# Learned estimates of DFT results for materials that may not exist (not calculations)

* BaScAgSeS2 [Cmcm]: ML-r²SCAN bandgap pressure coefficient α$_P$ -6 meV/GPa
* Ba3MgSb2O9 [P-3m1]: ML-r²SCAN bandgap pressure coefficient α$_P$ 60 meV/GPa
* LiCa$_2$NH$_2$ [Pnma, orthorhombic]: ML-r²SCAN bandgap pressure coefficient α$_P$ -2 meV/GPa
* C$_{22}$H$_{20}$Mn$_2$N$_4$O$_{12}$P$_2$ [P$\bar{1}$, triclinic]: ML-r2SCAN+rVV10 bandgap pressure coefficient α$_P$ -116 meV/GPa
* FeVF$_4$ [Cm, monoclinic]: ML-r2SCAN+U bandgap pressure coefficient α$_P$ 6 meV/GPa
* Ca2MnWO6 [R3, #146]: ML-r2SCAN+U bandgap pressure coefficient α$_P$ -58 meV/GPa
* SrFe$_4$NiSnP$_5$O$_{20}$ [P1, triclinic]: ML-r²SCAN bandgap pressure coefficient α$_P$ -7 meV/GPa
* Cu$_2$CdSiS$_4$ [I$\bar{4}$2m, tetragonal]: ML-r²SCAN bandgap pressure coefficient α$_P$ 60 meV/GPa
* Mg$_2$Nb$_2$O$_7$ [P$\bar{4}$, tetragonal]: ML-r2SCAN+U bandgap pressure coefficient α$_P$ 7 meV/GPa
* Na5Sc2F12 [C2/m]: ML-r²SCAN bandgap pressure coefficient α$_P$ 1 meV/GPa
* Fe2ClF3 [P213]: ML-r²SCAN bandgap pressure coefficient α$_P$ -4 meV/GPa
* BaCdMgSb2 [Pm]: ML-r2SCAN+rVV10 bandgap pressure coefficient α$_P$ -35 meV/GPa
* C$_6$H$_8$Sn$_2$F$_6$N$_4$ [P2$_1$/c, monoclinic]: ML-r2SCAN+rVV10 bandgap pressure coefficient α$_P$ -89 meV/GPa
* Ca6Mg2Sb2Te5 [R-3m]: ML-r2SCAN+rVV10 bandgap pressure coefficient α$_P$ -57 meV/GPa
* CsMnZrF$_7$ [Cmcm, orthorhombic]: ML-r2SCAN+U bandgap pressure coefficient α$_P$ -61 meV/GPa
* LaNbCl6 [Fm-3m]: ML-r2SCAN+U bandgap pressure coefficient α$_P$ -16 meV/GPa
* CaIn$_4$Si$_2$O$_{10}$(OH)$_2$ [Cmc2$_1$, orthorhombic]: ML-r²SCAN bandgap pressure coefficient α$_P$ 42 meV/GPa
* Li$_2$CuAs [C2, monoclinic]: ML-r²SCAN bandgap pressure coefficient α$_P$ -25 meV/GPa
* C4H14N2O10Te2Sb2 [P-1]: ML-r2SCAN+U+rVV10 bandgap pressure coefficient α$_P$ -85 meV/GPa
* Sr2CdSbAs [P1]: ML-r2SCAN+rVV10 bandgap pressure coefficient α$_P$ 20 meV/GPa
* SrLaMgNbO6 [P1]: ML-r²SCAN bandgap pressure coefficient α$_P$ 9 meV/GPa
* AgScF$_5$ [C2/c, monoclinic]: ML-r2SCAN+U bandgap pressure coefficient α$_P$ 3 meV/GPa
* Cs$_2$Ga$_2$Sb$_2$Te$_6$Se$_3$ [P$\bar{1}$, triclinic]: ML-r2SCAN+rVV10 bandgap pressure coefficient α$_P$ -106 meV/GPa